Estimates from a network trained on simulations for known or invented materials

At the ML-r²SCAN+rVV10 level, Sc3Ge7Te7Se5 (space group I-4m2) shows a predicted electronic band gap of 0.00 eV. At the ML-r²SCAN level, Hf2TiIn3 (space group Cmmm) shows a predicted electronic band gap of 0.00 eV. According to ML-r²SCAN, ZrNi$_{4}$Cu intermetallic (space group F$\bar{4}$3m, cubic) has a predicted electronic band gap of 0.00 eV. At the ML-r²SCAN level, ClSbN (space group P4/nmm, tetragonal) shows a predicted electronic band gap of 0.15 eV. According to ML-r²SCAN, Cd$_{4}$Al$_{2}$SbPSe$_{4}$ (space group C2, monoclinic) has a predicted electronic band gap of 1.31 eV. According to ML-r²SCAN, gallium copper nickel germanide (Ga$_{4}$CuNi$_{3}$Ge$_{4}$) (space group Pm$\bar{3}$m, cubic) has a predicted electronic band gap of 0.00 eV. At the ML-r²SCAN+U level, bismuth chromium oxide (Bi$_{2}$CrO$_{4}$) (space group Imma, orthorhombic) shows a predicted electronic band gap of 0.00 eV. According to ML-r²SCAN+U, K$_{2}$Ni$_{3}$Ge$_{5}$O$_{14}$ (space group P$\bar{1}$, triclinic) has a predicted electronic band gap of 2.99 eV.